# Predictions of a model fitted to DFT for known or invented materials

Task: estimate the ML-DFT-r2SCAN result for a-Cu<sub>89</sub>Al<sub>6</sub>Ni<sub>5</sub> (remark: a learned potential made the glass; the modulus is about 15% above a fully relaxed glass's).
Answer: elastic modulus (E) 94 GPa

Q: What does ML-r2SCAN+rVV10 with HSE06 band edges give for a C-for-O substitution (C<sub>O</sub>) in Y<sub>2</sub>O<sub>2</sub>Se [P6<sub>3</sub>/mmc] (remark: further charges may be stable)?
A: The (0/-) acceptor level above the valence band is 1.25 eV.